Surrogate-model predictions

{"compound": "GaSb", "system": "Au interstitial, q = +1, zinc-blende", "method": "surrogate r2SCAN", "migration barrier [eV]": 0.34}
{"compound": "AlAs", "space_group": "F-43m", "system": "N migration by the vacancy mechanism, zinc-blende, on As's site, paired with a vacancy of As, charge 0", "method": "ML-estimated HSE06", "migration barrier [eV]": 2.6}
{"compound": "ZnSe", "space_group": "F-43m", "system": "+2 state of interstitial Pt, zinc-blende", "method": "estimated HSE06", "migration barrier [eV]": 0.8}
{"compound": "SnO2", "space_group": "P42/mnm", "system": "Fe_Sn + V_Sn complex, q = -3, rutile", "method": "estimated r2SCAN", "diffusion barrier [eV]": 2.85}